Throughout this document, values are a machine-learned model's estimates of what the named functional would produce, not calculations or measurements. Some random noise has been added.

The entry for an extra Cu atom between lattice sites at the junction of RhSi and SiGe(100) (remark: an idealized interface) records the ML-DFT (r2SCAN) interfacial segregation energy (energy at the preferred interface site, taking the semiconductor interior as zero) as -1.2 eV.
The ML-hybrid DFT (HSE06) number for the Eb (neutral defects, positive if bound) of a nearest-neighbor In_Ge–O_Ge pair in zinc blende Si0.5Ge0.5 (an ordered alloy) is 1.33 eV.
In this work, the relaxed film-substrate work of separation for Cu3Au(111) on VB(101) with F at 7.4 atoms per nm² between them (remark: not checked against measurements) at the ML-DFT (r2SCAN) level is about 0.7 J/m².
The work of adhesion (energy per area to part the interface into relaxed surfaces, leaving the impurity where the energy is lower) obtained with ML-r2SCAN+rVV10 for the Ru(0001)-on-quartz-type GeO2(0001) interface carrying 6.0 B atoms per square nanometre (remark: this method failed a lab check: a work of adhesion's change between two substrates) is 2.0 J/m².
The total binding energy (neutral cluster relative to all its separate neutral parts, positive if bound) for the S2Al2V cluster in Ge, according to ML-hybrid DFT (HSE06), is about 5.24 eV.
Based on ML-DFT (r2SCAN), the work of separation (relaxed separated slabs minus the joined interface, per unit area, with the impurity on its preferred side) for Sn(100) on MoB(110) with Zr at 6.3 atoms per nm² between them (remark: not checked against measurements) is estimated at 2.2 J/m².
Property: binding energy (positive if they attract) (between neutral defects); system: the Sb-Co pair (Sb_O–Co_i) in alpha-aluminum(III) oxide; ML-hybrid DFT (HSE06) value: 4.8 eV.
Turning to a nearest-neighbor Sc_i–Ag_i pair in wurtzite AlN, the ML-hybrid DFT (HSE06) binding energy Eb (neutral defects, positive = bound) amounts to 1.51 eV.
ML-hybrid DFT (HSE06) | the Na_{i}–Ge_{Cu} center in Cu2O (cuprous oxide) (Pn-3m, no. 224) | pair binding energy (neutral pair from neutral constituents, energy released on pairing) | 1.0 eV
In ML-hybrid DFT (HSE06), the binding energy for neutral pair from neutral constituents (> 0 is attractive) associated with Br on As's site next to Cl on As's site in zinc-blende GaAs (F-43m) is about 0.0 eV.
For Sc on Zr's site next to interstitial Ni in monoclinic ZrO2 (P21/c), ML-hybrid DFT (HSE06) gives the binding energy E_b (neutral pair from neutral constituents, energy released on pairing) as 5.10 eV.
The ML-hybrid DFT (HSE06) number for the pair binding energy for neutral pair from neutral constituents (positive = bound) of interstitial Co next to interstitial Cu in zinc-blende SiGe (F-43m, an ordered alloy) is about 0.6 eV.
Evaluating the segregation energy (best interface site versus semiconductor bulk, negative values favour pile-up) for an interstitial Fe atom at the Mo3Ge/SiGe(110) interface (remark: an idealized interface) with ML-DFT (r2SCAN) gives -2.1 eV.
In ML-hybrid DFT (HSE06), the association energy (isolated defects minus complex) for neutral pair from neutral constituents associated with Br on Se's site next to La on Zn's site in zinc-blende ZnSe (F-43m) is about 0.3 eV.
Here the dopant segregation energy for Pt at an interstitial site in the interfacial region of ScAl3/Si(110) (remark: an idealized interface) is given by ML-DFT (r2SCAN) as -2.2 eV.
Note on interstitial Cu added to a complex of one vacancy and two Mg on adjoining lattice sites in Ge (remark: all defects neutral): stepwise interstitial binding energy with ML-hybrid DFT (HSE06) is 1.7 eV.
System: AgMg(110) on Si-terminated Ti3SiC2(0001) with H at 0.58 monolayer coverage where the two meet (remark: not checked against measurements); functional: ML-DFT (r2SCAN); relaxed film-substrate work of separation: 0.89 J/m².
Entry for substitutional Y adjacent to the Co interstitial (Y_Si–Coᵢ) in diamond cubic Si: ML-hybrid DFT (HSE06) association energy (isolated defects minus complex) for neutral pair from neutral constituents = 2.0 eV.
